Surrogate-model predictions

ML-r2SCAN+rVV10 predicts that the Be(0001)–Si-ended Mo$_{5}$Si$_{3}$(110) (W5Si3 structure) interface (remark: this method has passed no lab check, and failed one on pairs that react) has a separation work of 2.26 J/m^2.
ML-r2SCAN+rVV10 predicts that P-6m2 ZrTe(11-20) on P6/mmm YCo5(10-10) has an ideal work of separation (W$_{sep}$) of 2.98 J/m^2.
ML-r2SCAN+rVV10 gives a film of PrHg(100) on OsAl$_{2}$(001) (remark: this method failed a lab check: work of separation) an ideal work of separation (W$_{sep}$) of 2.41 J/m^2.
ML-r2SCAN+rVV10 predicts that R-3 MnTiO3(10-14) on P2/c Lu2WO6(101) has an ideal work of separation (W$_{sep}$) of 1.87 J/m^2.
ML-r2SCAN+rVV10 gives a film of Y$_{3}$Ge$_{5}$(001) on LaOF(001) (remark: this method failed a lab check: work of separation) an ideal work of separation (W$_{sep}$) of 1.29 J/m^2.
ML-r2SCAN+rVV10 predicts that a film of NbIr(100) on AlGaN$_{2}$(100) [wurtzite (11-20)] (remark: this method failed a lab check: work of separation) has an ideal work of separation (W$_{sep}$) of 3.07 J/m^2.
ML-r2SCAN+rVV10 gives a film of La$_{10}$Si$_{8}$O$_{3}$(10-10) on Ir(100) an ideal work of separation (W$_{sep}$) of 4.29 J/m^2.
ML-r2SCAN+rVV10 predicts that a film of Ta$_{2}$C(01-11) on TiSi$_{2}$(010) [Fddd] has an ideal work of separation (W$_{sep}$) of 3.28 J/m^2.
ML-r2SCAN+rVV10 predicts that a film of LaSe(100) on TaN(10-11) [P-6m2] has an ideal work of separation (W$_{sep}$) of 1.94 J/m^2.
ML-r2SCAN+rVV10 gives a film of GdNbO$_{4}$(010) on MgTi$_{2}$O$_{5}$(001) an ideal work of separation (W$_{sep}$) of 1.11 J/m^2.
ML-r2SCAN+rVV10 predicts that a film of TiRu(110) on ScNiSb(110) (remark: this method failed a lab check: work of separation) has an ideal work of separation (W$_{sep}$) of 3.8 J/m^2.
ML-r2SCAN+rVV10 predicts that a film of Al(110) on ilmenite-type CaSnO$_{3}$(01-12) (remark: this method failed a lab check: work of separation) has an ideal work of separation (W$_{sep}$) of 1.63 J/m^2.